compound; method; interface energy [J/m²]
film of CaSi on AlN(000-1); ML-r2SCAN meta-GGA; 1.65